According to ML-DFT-r2SCAN, a film of ZrVSi on ZnO(0001) has an interfacial energy of -2.84 J m⁻². According to ML-DFT-r2SCAN, a film of Rh3Se8 on InP(001) has an interfacial energy of 0.46 J m⁻². According to ML-DFT-r2SCAN, a film of YRh on InAlAs2(110) has an interfacial energy of -0.28 J m⁻². At the ML-DFT-r2SCAN level, a film of TaRu on GaN(000-1) shows an interfacial energy of 0.94 J m⁻². According to ML-DFT-r2SCAN, a film of Pt2Si on 4H-SiC(000-1) has an interfacial energy of 1.35 J m⁻². At the ML-DFT-r2SCAN level, a film of Ru2Si on ZnSe(001) shows an interfacial energy of 1.41 J m⁻². According to ML-DFT-r2SCAN, TaIr3 on ZnS(001) has an interfacial energy of 1.69 J m⁻². At the ML-DFT-r2SCAN level, a film of ScIr2 on 4H-SiC(000-1) shows an interfacial energy of 0.93 J m⁻².